Y3MgAl12Zn4Ga in P4/mmm | ML-r²SCAN | elastic constant C33 132 GPa
Y₃La₅O₁₂ in I2₁2₁2₁, No. 24 | ML-r²SCAN | estimated dE_g/d ln V -1.6 eV
Cr₂Ge₂O₇ in C2/m, No. 12 | ML-r²SCAN+U | tensile modulus 187 GPa
aluminum magnesium boride in Imma, No. 74, neutral Mg vacancy | ML-r²SCAN | net magnetic moment of the vacancy supercell relative to the pristine supercell 0.01 Bohr magnetons
Al₂MnTi in Cmcm, No. 63 | ML-r²SCAN | resistivity–mean free path product along the worst axis 35 ×10⁻¹⁶ Ω m²
IrCoSc₂ in Cmmm, No. 65 | ML-r²SCAN | width of the energy range where the principal components of Re ε differ in sign 0.00 eV
In₅VMn₃Zr₃F₂₅ in P1̄, No. 2, for T = 300 K | ML-r²SCAN+U | median phonon group velocity (heat-carrying modes) 1.8 km s⁻¹
UCaBa₂O₆ in P2₁/c, No. 14 | ML-r²SCAN | F_vib including zero-point energy at 1000 K -311 meV/atom
RhNi₂Co in I4̄m2, No. 119 | ML-r²SCAN | λ at the reflectance dip 574 nm
PdZnMnF₆ in R3, No. 146, for T = 300 K | ML-r²SCAN | wave-like tunneling share of κL in percent 10
Ga₂BaSb₂O₇ in R32, No. 155 | ML-r²SCAN + spin-orbit coupling | spin splitting of the valence band 0.1 meV
Hf6AgBi2 in P-62m | ML-r²SCAN | reflectivity at 550 nm 51 %